Y$_3$Al$_2$Pt$_4$ [C2/m] by ML-r2SCAN meta-GGA -> plasma frequency ω$_p$ 3.85 eV
HfIr4Sn6 [I-42m] by ML-r2SCAN meta-GGA -> plasma frequency ω$_p$ 2.95 eV
AgSi$_{15}$B$_8$P$_8$ [C2] by ML-r2SCAN meta-GGA -> plasma frequency ω$_p$ 1.79 eV
Ba$_8$La$_3$Al$_9$P$_4$ [P-3m1] by ML-r2SCAN meta-GGA -> plasma frequency ω$_p$ 1.56 eV